compound & space group & functional & remark & result \\
\hline
YbPdH3 & Pm-3m & ML-r2SCAN meta-GGA & probably metallic, and in good metals electrons carry most of the heat & glass limit of κ$_{lat}$ 1.0 W/mK \\
SrMg$_{2}$Rh$_{2}$B & No. 123 & ML-r2SCAN meta-GGA & - & dip reflectance 36 % \\